About these data: all values are estimated by a machine-learned model of the named method and are neither calculated nor measured. Some random noise has been added.

Using surrogate r2SCAN+rVV10, we find that the work of adhesion (energy per area to part the interface into relaxed surfaces, leaving the impurity where the energy is lower) for Ce (001) on Ta₂C (011̄2) with 1.3e15 fluorine atoms per square centimetre where the two meet (remark: this method has passed no lab check, and failed one on pairs that react) is about 1.5 J m-2.
Surrogate r2SCAN+rVV10 puts the interfacial work of separation (both surfaces relaxed, impurity retained by the one that binds it more strongly) for Bi (0001) bonded to W-terminated W₂B (001) with 8.9 atoms/nm² of oxygen in between (remark: this method has passed no lab check, and failed one on pairs that react) at 0.7 J m-2.
Here the attachment energy (one extra neutral interstitial joining a neutral cluster, positive if bound) for the Hf_i defect bound to a vacancy with two Ge on neighbouring lattice sites in diamond cubic Si (Fd-3m) is given by surrogate DFT-HSE06 as 3.3 eV.
With surrogate DFT-HSE06, the binding energy (neutral defects, positive = bound) for the complex formed by a substitutional Ga impurity at the Ge site and a substitutional B impurity at the Si site in zinc-blende Si0.5Ge0.5 (chemically ordered alloy) is about 0.31 eV.
